LaGaO3/AgTaO3 on CaZrO3(001) was studied in an ML model of a dielectric-dependent hybrid + SOC (remark: this method failed a lab check), where its Ec(AgTaO3) - Ec(LaGaO3) equals -1.66 eV.
the LaScxLu1−xO3 (x = 0.25)/PbHfxGe1−xO3 (x = 0.25) heterojunction, (001) orientation, at the in-plane lattice constant of KSbO3 was studied in an ML model of a dielectric-dependent hybrid + SOC (remark: this method failed a lab check), where its Ec(PbHf0.25Ge0.75O3) - Ec(LaSc0.25Lu0.75O3) equals -3.00 eV.
the BaTiO3/LaScO3 heterojunction, (001) orientation, at the in-plane lattice constant of LaGaO3 was studied in an ML model of a dielectric-dependent hybrid + SOC (remark: this method failed a lab check), where its Ec(LaScO3) - Ec(BaTiO3) equals 2.83 eV.
the BaHfxTi1−xO3 (x = 0.75)/CaZrxTi1−xO3 (x = 0.75) heterojunction, (001) orientation, at the in-plane lattice constant of PbHfO3 was studied in an ML model of a dielectric-dependent hybrid + SOC (remark: this method failed a lab check), where its Ec(CaZr0.75Ti0.25O3) - Ec(BaHf0.75Ti0.25O3) equals 0.17 eV.
Within an ML model of a dielectric-dependent hybrid + SOC, the Sr0.5Pb0.5Zr0.75Ti0.25O3/KTaO3 heterojunction, (001) orientation, at the in-plane lattice constant of BaZrO3 (remark: this method failed a lab check) is found to have an Ec(KTaO3) - Ec(Sr0.5Pb0.5Zr0.75Ti0.25O3) of -0.72 eV.
the β-AlxIn1−xGaO3 (x = 0.5)/β-(AlxGa1−x)2O3 (x = 0.375) heterojunction, (−201) orientation, at the in-plane lattice constant of β-In0.5Ga1.5O3 was studied in an ML model of a dielectric-dependent hybrid + SOC (remark: this method failed a lab check), where its Ec(β-Al0.75Ga1.25O3) - Ec(β-Al0.5In0.5GaO3) equals 0.26 eV.
the β-(AlxGa1−x)2O3 (x = 0.75)/β-Ga2O3 heterojunction, (001) orientation, at the in-plane lattice constant of β-Al0.5Ga1.5O3 was studied in an ML model of a dielectric-dependent hybrid + SOC (remark: this method failed a lab check), where its Ec(β-Ga2O3) - Ec(β-Al1.5Ga0.5O3) equals -1.33 eV.
Within an ML model of a dielectric-dependent hybrid + SOC, the BiScO3/BaxPb1−xHfO3 (x = 0.5) heterojunction, (001) orientation, at the in-plane lattice constant of KNbO3 (remark: this method failed a lab check) is found to have an Ec(Ba0.5Pb0.5HfO3) - Ec(BiScO3) of 0.00 eV.
the LaxY1−xScO3 (x = 0.5)/SrSnO3 heterojunction, (001) orientation, at the in-plane lattice constant of Sr0.5Ca0.5SnO3 was studied in an ML model of a dielectric-dependent hybrid + SOC (remark: this method failed a lab check), where its Ec(SrSnO3) - Ec(La0.5Y0.5ScO3) equals -2.57 eV.
Within an ML model of a dielectric-dependent hybrid + SOC, Ba0.5Pb0.5Hf0.25Ti0.75O3/BaTiO3 on BiSc0.75In0.25O3(001) (remark: this method failed a lab check) is found to have an Ec(BaTiO3) - Ec(Ba0.5Pb0.5Hf0.25Ti0.75O3) of 0.03 eV.
Within an ML model of a dielectric-dependent hybrid + SOC, La0.5Bi0.5Al0.5Sc0.5O3/PbTiO3 on KTa0.5Sb0.5O3(001) (remark: this method failed a lab check) is found to have an Ec(PbTiO3) - Ec(La0.5Bi0.5Al0.5Sc0.5O3) of -1.03 eV.
Within an ML model of a dielectric-dependent hybrid + SOC, β-AlGaO3/β-AlIn0.25Ga0.75O3 on β-In0.25Ga1.75O3(−201) (remark: this method failed a lab check) is found to have an Ec(β-AlIn0.25Ga0.75O3) - Ec(β-AlGaO3) of -0.14 eV.